Machine-learning estimates, not calculations

Task: estimate the ML-predicted HSE06 result for a vacancy of Si next to interstitial Cr in diamond cubic Si (remark: shallow levels aren't counted).
Answer: 0/-1 thermodynamic level (from VBM) 0.75 eV